# A fitted model's guesses (not calculations)

We ran ML-r²SCAN on the (100) face of scandium oxide fluoride in P2_1/c (from the bulk band edges) and found that its ionization energy is 7.96 eV.

When the (11-20) face of CsGdS2 in P6_3/mmc (from the bulk band edges) is calculated with ML-r²SCAN, the ionization energy is 4.53 eV.

We ran ML-HSE06 on the (001) face of Ca2EuRuO6 in Pc (from the bulk band edges) and found that its ionization energy is 5.23 eV.

We ran ML-r²SCAN on the (011) face of dibismuth tetroxide in C2/m (from the bulk band edges) and found that its ionization energy is 6.01 eV.

When the (102) face of MgIn2GeN4 in Pc (from the bulk band edges) is calculated with ML-HSE06, the ionization energy is 5.88 eV.

We ran ML-r²SCAN on the (0001) face of K3NaN2O6F2 in P-3m1 (from the bulk band edges) and found that its ionization energy is 5.14 eV.

When the (10-10) face of Ag2MgSnTe4 in P6_3/m (from the bulk band edges) is calculated with ML-HSE06, the ionization energy is 5.56 eV.

When the (22-1) face of C20H18 in C2 (from the bulk band edges) is calculated with ML-r²SCAN, the ionization energy is 5.37 eV.